Calculated results with some random noise added

Task: estimate the approximate hybrid DFT (HSE06) result for Li on Zn's site next to Li on Zn's site in InGaZnO4 [P2/m] (an ordered alloy) (remark: the host may rearrange around Li_Zn–Li_Zn(+1); a lower state of Li_Zn–Li_Zn(+1) may be missing).
Answer: binding energy of the complex for Li_Zn^× + Li_Zn^• -> (Li_Zn-Li_Zn)^• (energy released on pairing) 0.3 eV

Task: estimate the approximate hybrid DFT (HSE06) result for a P substitutional on Si complexed with an Al substitutional on Si (P_Si–Al_Si) in ZrSiO4 (zirconium orthosilicate) [I41/amd, #141] (remark: some electrons of P_Si(-3) may be the host's own).
Answer: binding energy of the complex for Fermi level at the host's own trapped electron's level (energy released on pairing) -0.58 eV